Surrogate-model predictions

polar orthorhombic HfO2 in Pca21, P-for-Hf substitution neighboring an Y-for-Hf substitution; surrogate HSE06; binding energy of the complex for P_Hf⁻³ + Y_Hf⁻¹ -> (P_Hf–Y_Hf)⁻⁴ (energy cost of separating the pair) -0.12 eV
4H-SiC in P63mc, O on Si's site next to S on C's site; ML-estimated HSE06; binding energy of the complex for O_Si⁻¹ + S_C⁰ -> (O_Si–S_C)⁻¹ (energy cost of separating the pair) 4.09 eV